Surrogate-model predictions for possibly hypothetical materials.

Crystal	Space group	System	Theory	Remark	Charge-state transition level (+1/0) under the CBM [eV]
Zn2CdSe3	Fdd2, no. 43	cadmium antisite on the selenium site (CdSe)	ML-r2SCAN with HSE06 band edges	further charges may be stable	0.6
Zn2InGaAs2Se2	R3m	Ge on In's site	ML-DD-RSH-CAM	further charges may be stable	0.0
MnAg2SiTe3S	R3, no. 146	substitutional lanthanum on the manganese site (LaMn)	ML-DD-RSH-CAM	further charges may be stable	0.4
scandium nitride	Fm-3m, no. 225	substitutional zirconium on the scandium site (ZrSc)	ML-HSE06	further charges may be stable	0.0
ordered Be3As0.5P1.5	P-3m1, no. 164	substitutional aluminum on the beryllium site (AlBe)	ML-HSE06	further charges may be stable	0.0
copper(I) vanadate	P-43m, no. 215	substitutional manganese on the copper site (Mn_Cu)	ML-HSE06	further charges may be stable	0.6
MoWSe2S2	P-6m2, no. 187	substitutional fluorine on the sulfur site (FS)	ML-r2SCAN+rVV10 with HSE06 band edges	further charges may be stable	0.8
GaB3O6	P-1	N on O's site	ML-r2SCAN with HSE06 band edges	further charges may be stable	5.6
ZnCa5O6	C2/m, no. 12	substitutional nickel on the zinc site (NiZn)	ML-HSE06	further charges may be stable	4.1
TmCsS2	R-3m, no. 166	substitutional bromine on the sulfur site (BrS)	ML-HSE06	further charges may be stable; 4f levels left out	0.0
Ag2ZrS2O6F2	Cmce, no. 64	substitutional niobium on the zirconium site (NbZr)	ML-HSE06	further charges may be stable	2.1
dicalcium germanide	Pnma, no. 62	substitutional aluminum on the germanium site (AlGe)	ML-HSE06	further charges may be stable	0.8
calcium metagermanate	Pnma, no. 62	substitutional lanthanum on the calcium site (LaCa)	ML-HSE06	further charges may be stable	0.0
platinum dioxide	Pbca, no. 61	substitutional chromium on the platinum site (CrPt)	ML-HSE06	further charges may be stable	1.5
magnesium metaphosphate	C2/m, no. 12	oxygen interstitial (O_i)	ML-HSE06	further charges may be stable	6.3
NbTlO4	I4_1/a, no. 88	thallium interstitial (Tl_i)	ML-r2SCAN with HSE06 band edges	further charges may be stable	0.2
silver(III) oxide	Fdd2, no. 43	substitutional chlorine on the oxygen site (ClO)	ML-r2SCAN with HSE06 band edges	further charges may be stable	0.3
Ga2Cu2Te3S	C2, no. 5	substitutional gadolinium on the copper site (GdCu)	ML-r2SCAN+rVV10 with HSE06 band edges	further charges may be stable; 4f levels left out	0.3
Y3BiO3	C2/m	Cl on O's site	ML-HSE06	further charges may be stable	0.5
Zn2CdS3	Cc, no. 9	substitutional dysprosium on the zinc site (DyZn)	ML-HSE06	further charges may be stable; 4f levels left out	0.0
K2SnBiBr12N15	P-1	Br vacancy	ML-HSE06	further charges may be stable	1.3
SnCdCu2Se2S2	Fmm2, no. 42	substitutional dysprosium on the cadmium site (DyCd)	ML-DD-RSH-CAM	further charges may be stable; 4f levels left out	0.1
Bi2Te2Se	R-3m, no. 166	interstitial hydrogen (H_i)	ML-DD-RSH-CAM	further charges may be stable	0.0
palladium nitrate	P2_1/c, no. 14	substitutional chlorine on the oxygen site (ClO)	ML-r2SCAN+rVV10 with HSE06 band edges	further charges may be stable	2.7